Estimates, from a fitted model

Columns: ML-estimated energy gap [eV]; ML-estimated linear coefficient of thermal expansion [10⁻⁶/K]; ML-estimated shear modulus [GPa]; ML-estimated highest Γ-point phonon frequency [cm⁻¹]
As₁.₉₄P₀.₀₆O₃: 3.95, 33.7, 14.1, 892
C0.85B0.15: 3.03, 3.2, 320, 1471
Zn₃Pt₂Hg₂Te₄Se₃: 0.70, 9.8, 20.8, 224
Gd₂Co₂Se₂O₃: 1.41, 11.9, 41.8, 522
ScSb₀.₉₆As₀.₀₄O₄: 4.33, 4.5, 98, 814
Sr0.98Eu0.02Al4O7: 6.13, 5.1, 52, 953
SrCdGeSe₄: 2.45, 13.3, 17.7, 292
NaLiZnO₂: 3.88, 17.4, 42.9, 594